Predictions of a model fitted to DFT for materials that may not exist (not simulated directly):

ML-r2SCAN run on Al12AgCa3 [P4/mmm] finished: ħω_p,min = 3.86 eV
ML-r2SCAN run on SnZnAu6 [C2/m] finished: ħω_p,min = 6.37 eV
ML-r2SCAN run on IrZnPd2 [R3m] finished: ħω_p,min = 4.69 eV
ML-r2SCAN run on NbCrRu2 [Imm2] finished: ħω_p,min = 2.26 eV